Estimated by a model fitted to DFT

Formula & Symmetry & System & Theory & Remark & Result \\
\hline
quartz (SiO₂) & P3₂21 & substitutional I on the O site adjacent to substitutional C on the Si site & ML-HSE & - & E_bind ((C_{Si}-I_{O})²⁺ from C_{Si}⁺ + I_{O}⁺, positive means attraction) 1.43 eV \\
monoclinic ZrO₂ & P2₁/c & interstitial Cu adjacent to substitutional C on the Zr site & ML-predicted HSE & - & E_bind (Fermi level at the host's own trapped hole's level, positive means attraction) 0.56 eV \\
C & Fd-3m & Si on C's site next to interstitial F & ML-predicted HSE & - & E_bind (neutral pair from neutral constituents, positive means attraction) 0.55 eV \\
GaN & - & substitutional Nb on the Ga site adjacent to substitutional B on the Ga site & ML-estimated HSE & shallow levels aren't counted & (2+/+) charge transition level above the VBM 2.11 eV \\
InP & - & substitutional Ga on the P site adjacent to substitutional Al on the In site & estimated HSE & shallow levels aren't counted & (0/-) charge transition level above the VBM 0.89 eV \\
c-BN & - & interstitial O adjacent to substitutional Fe on the B site & surrogate HSE & - & E_bind ((Fe_{B}-Oᵢ)⁻ from Fe_{B}⁻ + Oᵢ⁰, positive means attraction) 1.22 eV \\
beta-Si₃N₄ & - & interstitial O adjacent to substitutional Nb on the Si site & ML-predicted HSE & - & E_bind (E_F at midgap, positive means attraction) 2.51 eV \\
Si & - & interstitial Na adjacent to substitutional Ag & ML-predicted HSE & shallow levels aren't counted & (+/0) charge transition level below the CBM 0.77 eV \\
C-type Y₂O₃ & - & substitutional Ti on the Y site adjacent to substitutional Ga on the Y site & ML-predicted HSE & shallow levels aren't counted & (0/-) charge transition level below the CBM 0.81 eV \\
corundum Al₂O₃ & - & Te hopping between interstitial positions, -2 charge state & ML-r²SCAN & - & migration barrier 2.11 eV \\
tetragonal SrTiO₃ & I4/mcm & substitutional Sb on the Sr site adjacent to substitutional B on the Sr site & estimated HSE & shallow levels aren't counted & (4+/2+) charge transition level above the VBM 1.81 eV \\
rutile TiO₂ & P4₂/mnm & interstitial Fe adjacent to substitutional La on the Ti site & surrogate HSE & - & E_bind ((La_{Ti}-Feᵢ)⁻ from La_{Ti}⁻ + Feᵢ⁰, positive means attraction) 0.13 eV \\
ZnSe & - & substitutional Cl on the Se site adjacent to substitutional Ag on the Zn site & ML-predicted HSE & - & E_bind (E_F at the CBM, positive means attraction) 0.74 eV \\
ferroelectric orthorhombic HfO₂ & - & substitutional Ta on the Hf site adjacent to substitutional As on the Hf site & surrogate HSE & - & E_bind ((As_{Hf}-Ta_{Hf})⁶⁻ from As_{Hf}³⁻ + Ta_{Hf}³⁻, positive means attraction) -0.51 eV \\
zinc-blende SiC & - & native Si interstitial adjacent to substitutional Se on the C site & surrogate HSE & shallow levels aren't counted & (+/0) charge transition level above the VBM 2.17 eV \\
bulk 2H-WSe₂ & - & Fe hopping between interstitial positions, +1 charge state & ML-estimated r²SCAN & - & migration barrier 0.84 eV \\
ZnO & P63mc & B migration by the interstitial mechanism, wurtzite, charge -1 & ML-HSE & - & migration barrier 1.4 eV \\
beta-Ga₂O₃ & - & substitutional N on the O site adjacent to substitutional Mo on the Ga site & ML-HSE & - & E_bind ((Mo_{Ga}-N_{O})²⁺ from Mo_{Ga}²⁺ + N_{O}⁰, positive means attraction) 1.14 eV \\
sinoite (Si₂N₂O) & - & O-on-Si antisite defect adjacent to substitutional As on the O site & ML-estimated HSE & - & E_bind ((As_{O}-O_{Si})⁺ from As_{O}⁰ + O_{Si}⁺, positive means attraction) 3.34 eV \\
molybdenite (MoS₂) & P6₃/mmc & S vacancy adjacent to substitutional N on the S site & estimated HSE & - & E_bind (neutral pair from neutral constituents, positive means attraction) 0.51 eV \\
zircon-type HfSiO₄ & - & Fe hopping between interstitial positions, +2 charge state & estimated r²SCAN & - & migration barrier 0.66 eV \\
wurtzite BeO & P6₃mc & substitutional Li on the Be site adjacent to substitutional Ba on the Be site & ML-estimated HSE & - & E_bind (E_F at the VBM, positive means attraction) 0.9 eV \\
orthorhombic NiSi & - & migration of the N_{Si}–V_{Si} pair & ML-r²SCAN & - & migration barrier 1.6 eV \\
HfZrO4 & Pc & In on Hf's site next to interstitial C, an ordered alloy & surrogate HSE & shallow levels aren't counted & (4-/5-) charge transition level above the VBM 5.51 eV \\